Surrogate-model predictions for possibly hypothetical materials.

Task: estimate the ML-r²SCAN+U and HSE06 result for NaMn(SeO4)2 in R-3.
Answer: optical index n 1.77